ML PdS2 contacted by NiSi2(111) by ML-r²SCAN+rVV10 => ideal work of separation (unrelaxed) 1.06 J m-2
glassy Nb0.51Hf0.23Ta0.19Y0.07O2.315 by ML-r2SCAN (remark: a learned potential made the glass) => ε(0) 20.0
Ge2Ru (P-3m1), (0001) surface by ML-r2SCAN => E_surf 0.73 J m-2
Sc48Co7NiGe2As14 (P4mm) by ML-r2SCAN => bulk modulus K 86 GPa
junction between Si0.25Ge0.75 and Si0.40625Ge0.59375, (001) orientation, at the in-plane lattice constant of Ge by ML-HSE06 + spin-orbit coupling (remark: this method failed a lab check) => barrier height for holes going from the first layer to the second layer 0.08 eV
glassy Ga0.1Te0.74S0.16 by ML-r²SCAN+D3 (remark: a learned potential made the glass) => estimated bandgap energy with band tails omitted 0.90 eV
Sn2SbTe2 (2L) by ML-r²SCAN+rVV10 (remark: this method failed a lab check) => separation work 0.382 J m-2
TaB(101)–Pd(111) interface by ML-r²SCAN+rVV10 (remark: this method failed a lab check) => work of interfacial separation per unit area 4.45 J m-2
largely disordered LaNb on amorphous HfO2 by ML-r2SCAN (remark: a learned potential made the glass) => work of separation W_sep without relaxation 3.43 J m-2
Ag3PS4 (Pmn21), F on S's site, in the growth that favours it most by ML-r²SCAN with HSE06 band edges (remark: further charges may be stable) => energy of defect formation with the Fermi level at the gap centre 1.12 eV
C2H6Br2SSe (P21/c) by ML-r²SCAN+rVV10 => effective mass of electrons 1.87 mₑ
Na3La15AlCrTe27 (P2_1/c), 300 K by ML-r2SCAN => phonon thermal conductivity of the isotopically pure crystal 0.72 W/mK
junction between β-Al0.75In0.25GaO3 and β-Al1.5Ga0.5O3, (−201) orientation, at the in-plane lattice constant of β-Ga2O3 by an ML model of a dielectric-dependent hybrid + spin-orbit coupling (remark: this method failed a lab check) => barrier height for electrons going from the first layer to the second layer 0.67 eV
Si(110)–Cu2Sb interface by ML-r²SCAN with HSE06 band edges (remark: this method failed a lab check) => electron Schottky barrier 0.58 eV
Rb2Na(CO3)2 (R-3m), neutral point defect Vac_O, O-rich regime by ML-r2SCAN => E_f 0.85 eV
Co3IrPd4 (P4mm) by ML-r2SCAN => bulk modulus K 202 GPa
Rb3Li3Zn8Cu2O24 (P2_1), (0 0 1) surface by an ML model of the study of adsorption in HSE06 (starting from r²SCAN's structures) => adsorption energy E_ads of CO calculated with the HSE06 hybrid functional -0.57 eV
C8H7ClFNO (Cc) by ML-r2SCAN => effective hole mass 9.2 mₑ
orthorhombic BaSi2O5(100) covered by monoclinic La2SiO5(10-1) by ML-r²SCAN+rVV10 with HSE06 band edges => barrier height for holes going from the film to the substrate 0.85 eV
KAl2Tl2Ag2F11 (R-3) by ML-r2SCAN => effective mass of electrons 0.92 mₑ
glassy Ta0.12As0.31Sb0.44Se0.13 by ML-r²SCAN with HSE06's shift (remark: a learned potential made the glass; this method failed a lab check) => estimated Tauc gap energy E_T 0.63 eV
Cs5SiP3 (Pnma) by ML-r²SCAN+rVV10 => effective hole mass 3.3 mₑ
SrHgSnTe4 (Fdd2) by ML-r²SCAN+rVV10 => estimated band-gap energy 0.87 eV
Ba5Al2Sb3P3 (Pbam), temperature: 300 by ML-r²SCAN+rVV10 => isotopically pure average lattice thermal conductivity at 300 K (r2SCAN, BTE) 1.93 W/mK